Ti3C (space group R-3m) by ML-DFT-PBEsol -> room-temperature resistivity 65 micro-ohm cm
WCrPt14 (space group P4/mmm) by ML-DFT-r2SCAN -> room-temperature resistivity 25.7 micro-ohm cm
Zr4GaN2 (space group Cmcm) by ML-DFT-r2SCAN -> room-temperature resistivity 40.3 micro-ohm cm
Pr2Ga5CoNi6Pd2 (space group Cmmm) by ML-DFT-r2SCAN -> room-temperature resistivity 29.2 micro-ohm cm
Nb10ZnGa2Co4B8 (space group P4/mmm) by ML-PBEsol with spin–orbit coupling -> room-temperature resistivity 63 micro-ohm cm
TaAu2 (space group I4/mmm) by ML-DFT-r2SCAN -> room-temperature resistivity 14.2 micro-ohm cm
Sm2Co15Ga2 (space group R-3m) by ML-DFT-PBEsol -> room-temperature resistivity 35.9 micro-ohm cm
La7HfSi8Ir7Rh (space group R32) by ML-DFT-PBEsol -> room-temperature resistivity 125 micro-ohm cm
HfY2CaN (space group Cmcm) by ML-DFT-r2SCAN -> room-temperature resistivity 53 micro-ohm cm
KZnGe6Te9Au6 (space group Cmcm) by ML-DFT-r2SCAN -> room-temperature resistivity 123 micro-ohm cm
PrNdRu4O4 (space group Cmmm) by ML-DFT-r2SCAN -> room-temperature resistivity 30.4 micro-ohm cm
Ba3CaAlH3C19 (space group I-4) by ML-DFT-r2SCAN -> room-temperature resistivity 17.1 micro-ohm cm
Hf4S3 (space group I4/mmm) by ML-DFT-r2SCAN -> room-temperature resistivity 40.4 micro-ohm cm
Gd2Mo2C3 (space group C2/m) by ML-DFT-r2SCAN -> room-temperature resistivity 64 micro-ohm cm
MgTi4N5 (space group I4/m) by ML-DFT-PBEsol -> room-temperature resistivity 20.1 micro-ohm cm
Pd6CuTe (space group C2/m) by ML-PBEsol with spin–orbit coupling -> room-temperature resistivity 21.3 micro-ohm cm